# Output of a DFT surrogate for real and hypothetical materials (not first-principles results)

Crystal; Space group; Method; Remark; Result
cubic ZrB12(100)/anti-Ruddlesden-Popper Ca4P2O(001) interface; -; ML-r2SCAN+rVV10; this method failed a lab check; separation work 1.58 J/m^2
gold indium selenide AuInSe2; P-1, No. 2; ML-DFT-HSE06; -; estimated band gap Eg 1.54 eV
CaSnO3 (calcium stannate); C2/c, No. 15; ML-r2SCAN+U; -; hole mass 3.4 m0
hafnium zirconium silver telluride HfZr3Ag8Te12; Ima2, No. 46; ML-r2SCAN+rVV10; -; modulus of elasticity in shear 12.2 GPa